Neural-network predictions (not calculations)

- BeO (space group P63mc), Li on Be's site: ML-hybrid DFT (HSE06) (remark: further charges may be stable) transition level above valence band (+1/0) 0.4 eV
- MgSn(BO3)2 (space group R-3), Cl on O's site: ML-DD-RSH-CAM (remark: further charges may be stable) transition level above valence band (+1/0) 6.4 eV
- BaSc2(P2O7)2 (space group P-1), Cl on O's site: ML-r2SCAN with HSE06 band edges (remark: further charges may be stable) transition level above valence band (+1/0) 4.5 eV
- Ba3SiO (space group Imma), F-on-O substitution (F_{O}): ML-hybrid DFT (HSE06) (remark: further charges may be stable) transition level above valence band (+1/0) 0.4 eV
- chalcopyrite-type CuPN2, Mg-on-Cu substitution (Mg_{Cu}): ML-r2SCAN with HSE06 band edges (remark: further charges may be stable) transition level above valence band (+1/0) 3.3 eV
- TlVO(SeO4)2 (space group P212121), Tl self-interstitial (Tl_{i}): ML-hybrid DFT (HSE06) (remark: further charges may be stable) transition level above valence band (+1/0) 2.2 eV
- HgCd2Se3 (space group Cc), F-on-Se substitution (F_{Se}): ML-r2SCAN+rVV10 with HSE06 band edges (remark: further charges may be stable) transition level above valence band (+1/0) 0.9 eV
- Ca2TiSnSi2O10 (space group P-1), Al-on-O substitution (Al_{O}): ML-hybrid DFT (HSE06) (remark: further charges may be stable) transition level above valence band (+1/0) 4.0 eV
- LuTaO4 (space group I41/a), Zr-on-Lu substitution (Zr_{Lu}): ML-hybrid DFT (HSE06) (remark: further charges may be stable) transition level above valence band (+1/0) 5.1 eV
- MgSeO4 (space group Cmcm), interstitial H atom (H_{i}): ML-r2SCAN with HSE06 band edges (remark: further charges may be stable) transition level above valence band (+1/0) 3.6 eV
- Ba2Si5N8 (space group Pmn21), S-on-N substitution (S_{N}): ML-r2SCAN with HSE06 band edges (remark: further charges may be stable) transition level above valence band (+1/0) 3.7 eV
- AlSiCN (space group P3m1), interstitial N: ML-r2SCAN with HSE06 band edges (remark: further charges may be stable) transition level above valence band (+1/0) 1.6 eV
- Si3N4 (space group Fd-3m), N self-interstitial (N_{i}): ML-hybrid DFT (HSE06) (remark: further charges may be stable) transition level above valence band (+1/0) 1.9 eV
- SrBi2Ta2O9 (space group Cmc21), interstitial H atom (H_{i}): ML-hybrid DFT (HSE06) (remark: further charges may be stable) transition level above valence band (+1/0) 3.8 eV
- orthorhombic WO3 (space group Pbcn), N-on-O substitution (N_{O}): ML-hybrid DFT (HSE06) (remark: further charges may be stable) transition level above valence band (+1/0) 1.0 eV
- In3AlO6 (space group R-3), interstitial H: ML-hybrid DFT (HSE06) (remark: further charges may be stable) transition level above valence band (+1/0) 3.3 eV
- CuIn3P2Te2 (space group P-4m2), Sn-on-In substitution (Sn_{In}): ML-DD-RSH-CAM (remark: further charges may be stable) transition level above valence band (+1/0) 0.9 eV
- HfP2S6 (space group Fdd2), As-on-S substitution (As_{S}): ML-hybrid DFT (HSE06) (remark: further charges may be stable) transition level above valence band (+1/0) 0.9 eV
- Ba3Ga2O6 (space group I4/mmm), Ga on the Ba site (Ga_{Ba}): ML-DD-RSH-CAM (remark: further charges may be stable) transition level above valence band (+1/0) 3.5 eV
- Mg2SnSiP4 (space group I-4), Sn on the Mg site (Sn_{Mg}): ML-hybrid DFT (HSE06) (remark: further charges may be stable) transition level above valence band (+1/0) 1.7 eV
- Mg2Mo3O8 (space group P63mc), Mo vacancy: ML-hybrid DFT (HSE06) (remark: further charges may be stable) transition level above valence band (+1/0) 1.1 eV
- Ba3Sr2CaO6 (space group C2/m), Pu on Ca's site: ML-r2SCAN with HSE06 band edges (remark: further charges may be stable) transition level above valence band (+1/0) 3.4 eV
- B2S3 (space group Imm2), B on the S site (B_{S}): ML-r2SCAN with HSE06 band edges (remark: further charges may be stable) transition level above valence band (+1/0) 0.8 eV
- Ba2Ca5Ag2PoSe7 (space group P-1), Se on the Ca site (Se_{Ca}): ML-hybrid DFT (HSE06) (remark: further charges may be stable) transition level above valence band (+1/0) 0.3 eV